Output of a DFT surrogate for known or invented materials (not calculations):

| compound | symmetry | case | functional | ionization energy [eV] |
|---|---|---|---|---|
| NaK2SiF7 | P4/mbm | (110) surface, from the bulk band edges | ML-DFT-r2SCAN | 6.66 |
| Bi2Mg6O9 | P-1 | (11-1) surface, from the bulk band edges | ML-DFT-r2SCAN | 4.87 |
| (010)-oriented Cd2MgSe3 surface | Imm2, #44 | from the bulk band edges | ML-r2SCAN+rVV10 | 6.33 |
| (10-12)-oriented CdMgCaAs2 surface | P3m1, #156 | from the bulk band edges | ML-DFT-HSE06 | 4.17 |
| Mn2NbO3(PO4) | Cm | (31-3) surface, from the bulk band edges | ML-DFT-HSE06 | 7.12 |
| (001)-oriented Ca4CdSe5 surface | Immm, #71 | from the bulk band edges | ML-DFT-r2SCAN | 5.01 |
| (110)-oriented Sc2Ba3SeO9 surface | Pmm2, #25 | from the bulk band edges | ML-DFT-r2SCAN | 5.49 |
| (103)-oriented In2LiAgS4 surface | I-42m, #121 | from the bulk band edges | ML-DFT-r2SCAN | 6.07 |
| YCd2Ag4Br11 | C2/c | (20-1) surface, from the bulk band edges | ML-r2SCAN+rVV10 | 6.55 |
| (100)-oriented CaSe2 surface | Pa-3, #205 | from the bulk band edges | ML-DFT-HSE06 | 5.97 |
| (213)-oriented MgCu2Sr2O2S2 surface | I4/mmm, #139 | from the bulk band edges | ML-DFT-r2SCAN | 3.48 |
| MgAlO(SeO4) | P21/c | (001) surface, from the bulk band edges | ML-DFT-r2SCAN | 7.51 |